Task: estimate the ML-r2SCAN result for Ti3AlPdRh3 (space group Cmme).
Answer: interband ε2 (1.25 eV) 30.1

Q: What does ML-r2SCAN give for tetragonal Ca$_{2}$MnPd$_{3}$Sb$_{4}$ (space group P-4m2, tetragonal)?
A: The interband ε2 (1.25 eV) is 16.0.

Q: What does ML-r2SCAN give for La10Y18Si3Sn6 (space group R-3)?
A: The interband ε2 (1.25 eV) is 26.6.

Task: estimate the ML-r2SCAN result for tetragonal AgCa$_{2}$Ge$_{3}$Pd$_{4}$ (space group P-4m2, tetragonal).
Answer: interband ε2 (1.25 eV) 21.8

Q: What does ML-r²SCAN+rVV10 give for hexagonal AuB$_{3}$Ce$_{2}$ (space group P6/mmm, hexagonal)?
A: The interband ε2 (1.25 eV) is 27.6.

Task: estimate the ML-r2SCAN result for tetragonal Al$_{6}$CrLi$_{2}$MnRh$_{6}$Y$_{8}$ (space group I4/mmm, tetragonal).
Answer: interband ε2 (1.25 eV) 26.6

Q: What does ML-r2SCAN give for tetragonal AlGa$_{3}$La$_{2}$Zn$_{4}$ (space group P-4m2, tetragonal)?
A: The interband ε2 (1.25 eV) is 23.1.

Q: What does ML-r²SCAN+rVV10 give for monoclinic LaMgS$_{4}$Sr$_{2}$ (space group P2/m, monoclinic)?
A: The interband ε2 (1.25 eV) is 1.09.

Task: estimate the ML-r2SCAN result for rhombohedral CaSi$_{2}$Sn$_{3}$Sr (space group R3m, rhombohedral).
Answer: interband ε2 (1.25 eV) 15.7

Task: estimate the ML-r2SCAN result for Sr4SnPbAu2 (space group C2/m).
Answer: interband ε2 (1.25 eV) 19.5

Q: What does ML-r2SCAN give for CaPtAl2Zn (space group I4mm)?
A: The interband ε2 (1.25 eV) is 25.0.

Task: estimate the ML-r2SCAN result for monoclinic AlMg$_{2}$Pd$_{2}$ (space group C2/m, monoclinic).
Answer: interband ε2 (1.25 eV) 19.9